hexagonal Ag3BaTe3 (#176), (0001) surface plane by ML-r2SCAN → ΔE_ads(COOH) at the r²SCAN level -0.5 eV
MnCoRuGa (F-43m), (110) surface by ML-RPBE → RPBE adsorption energy of H -0.6 eV
cubic copper(II) gallate (#227), (100) surface plane by an ML model of the study of adsorption in HSE06 (starting from r2SCAN+rVV10's structures) → DFT-HSE06 adsorption energy of atomic hydrogen -1.6 eV
tetragonal Au2Cu7Y10Se8S4 (#87), (110) surface plane by ML-RPBE → RPBE adsorption energy of O -0.8 eV